Formula  Symmetry  Method  Interband imaginary permittivity ε″ at 2 eV
Cu2AlY3  P-4m2  ML-r2SCAN meta-GGA  14.5
GaIrTiSc  P4mm  ML-r2SCAN meta-GGA  22.2
V5Mo2Cr2  P-1  ML-r2SCAN meta-GGA  29.0
Zn3TiZr4  Pmm2  ML-r2SCAN meta-GGA  18.1
Pt15Ir2Fe2Ga12Ba6  Amm2  ML-r2SCAN meta-GGA  16.9
Ca2InAg4Si3  I4/mmm  ML-r2SCAN meta-GGA  9.5
Cu3Ni2W2S11  P3  ML-r²SCAN+rVV10  8.6
Cu7Al7Sr2Si2  P-31m  ML-r2SCAN meta-GGA  23.1